Surrogate-model predictions

Task: estimate the ML-predicted r2SCAN+rVV10 result for C40 TaGe2 (0001) on a cubic SrTl (111) substrate.
Answer: work per unit area to separate the interface into two free surfaces 1.8 J m-2

Q: What does ML-predicted r2SCAN+rVV10 give for tetragonal Hf2Ge (211) on a cubic RuAl (100) substrate?
A: The work per unit area to separate the interface into two free surfaces is 5.4 J m-2.

Q: What does ML-predicted r2SCAN+rVV10 give for cubic LaMg2 (100) on a tetragonal NbAs (001) substrate?
A: The work per unit area to separate the interface into two free surfaces is 2.8 J m-2.

Q: What does ML-predicted r2SCAN+rVV10 give for fcc Co (110) on an ε-Cu15Si4 (110) substrate?
A: The work per unit area to separate the interface into two free surfaces is 4 J m-2.

Q: What does ML-predicted r2SCAN+rVV10 give for Pmmn Cu3Sn(001) on P63mc CdBr2(0001) [4H polytype] (remark: this method failed a lab check: work of separation)?
A: The work per unit area to separate the interface into two free surfaces is 0.2 J m-2.

Q: What does ML-predicted r2SCAN+rVV10 give for fcc Pt (111) on a monoclinic NdSe2 (10-2) substrate (remark: this method failed a lab check: work of separation)?
A: The work per unit area to separate the interface into two free surfaces is 2.1 J m-2.

Task: estimate the ML-predicted r2SCAN+rVV10 result for the LiAlO2 (100) (γ-LiAlO2 type)/Zr (0001) interface (remark: this method failed a lab check: a work of adhesion's change between two substrates).
Answer: reversible work per unit area to separate the interface into two free surfaces 1 J m-2

Q: What does ML-predicted r2SCAN+rVV10 give for pyrite-type CuS2 (100) on a tetragonal CoPt (100) substrate?
A: The work per unit area to separate the interface into two free surfaces is 2.7 J m-2.

Task: estimate the ML-predicted r2SCAN+rVV10 result for P4/nmm TmOI(001) on I41/a BaMoO4(001).
Answer: work per unit area to separate the interface into two free surfaces 0.3 J m-2

Q: What does ML-predicted r2SCAN+rVV10 give for cubic SrS (100) on an orthorhombic InOF (011) substrate?
A: The work per unit area to separate the interface into two free surfaces is 0.8 J m-2.

Task: estimate the ML-predicted r2SCAN+rVV10 result for tetragonal Y2BiO2 (101) on an orthorhombic ZrTe5 (010) substrate.
Answer: work per unit area to separate the interface into two free surfaces 0.6 J m-2

Task: estimate the ML-predicted r2SCAN+rVV10 result for cubic TbHg (111) on an orthorhombic InS (010) substrate (remark: this method failed a lab check: work of separation).
Answer: work per unit area to separate the interface into two free surfaces 3 J m-2

Q: What does ML-predicted r2SCAN+rVV10 give for Fm-3m TaC(100) on Pa-3 ZnSe2(100) (remark: this method failed a lab check: work of separation)?
A: The work per unit area to separate the interface into two free surfaces is 1 J m-2.

Task: estimate the ML-predicted r2SCAN+rVV10 result for rock-salt HoS (100) on a tetragonal Ta2Si (211) substrate.
Answer: work per unit area to separate the interface into two free surfaces 2 J m-2

Q: What does ML-predicted r2SCAN+rVV10 give for the RhSi (001) (FeSi type)/Ba (110) interface (remark: this method has passed no lab check, and failed one on pairs that react)?
A: The reversible work per unit area to separate the interface into two free surfaces is 2.2 J m-2.

Task: estimate the ML-predicted r2SCAN+rVV10 result for Pm-3m TmIn3(110) on Fm-3m CdO(100) (remark: this method failed a lab check: work of separation).
Answer: work per unit area to separate the interface into two free surfaces 1.7 J m-2